Surrogate-model predictions

With ML-r2SCAN+rVV10, we obtain for Pmmn CuTe(001) on Pnna BiNbO4(110) (remark: this method failed a lab check: work of separation) a work of separation W_sep of 0.28 J/m^2.
With ML-r2SCAN+rVV10, we obtain for Fm-3m Au(100) on P63/mmc InGaO3(11-20) (remark: this method failed a lab check: work of separation) a work of separation W_sep of 1.16 J/m^2.
With ML-r2SCAN+rVV10, we obtain for hexagonal niobium nitride (10-12) covered by LiPd(10-10) a work of separation W_sep of 3.3 J/m^2.
Calculations on nickel arsenide (10-10) covered by tetragonal molybdenum dioxide (100) with ML-r2SCAN+rVV10 yield a work of separation W_sep of 0.93 J/m^2.
With ML-r2SCAN+rVV10, we obtain for chromium tribromide (0001) covered by HoTl(111) (remark: this method failed a lab check: work of separation) a work of separation W_sep of 1 J/m^2.
Calculations on Al(111) on Ta-ended Ta2N(10−11) (ε-Fe2N structure) with ML-r2SCAN+rVV10 (remark: this method has passed no lab check, and failed one on pairs that react) yield a work of separation W_sep of 3.63 J/m^2.
With ML-r2SCAN+rVV10, we obtain for tetragonal molybdenum dioxide (100) covered by titanium aluminide (110) a work of separation W_sep of 2.79 J/m^2.
With ML-r2SCAN+rVV10, we obtain for calcium chloride (110) covered by niobium monoxide (110) (remark: this method failed a lab check: work of separation) a work of separation W_sep of 0.92 J/m^2.
Calculations on cobalt(0001) bonded to tungsten disilicide (101) with ML-r2SCAN+rVV10 (remark: this method has passed no lab check, and failed one on pairs that react) yield a work of separation W_sep of 4.21 J/m^2.
Calculations on molybdenum digermanide (001) covered by molybdenum disilicide (101) with ML-r2SCAN+rVV10 yield a work of separation W_sep of 3.3 J/m^2.
Calculations on P63/mcm Zr5Si3(0001) on Pnma NiGe(101) with ML-r2SCAN+rVV10 yield a work of separation W_sep of 3.86 J/m^2.
With ML-r2SCAN+rVV10, we obtain for titanium dioxide (101) (I4₁/amd) covered by nickel disilicide (110) (remark: this method failed a lab check: work of separation) a work of separation W_sep of 0.73 J/m^2.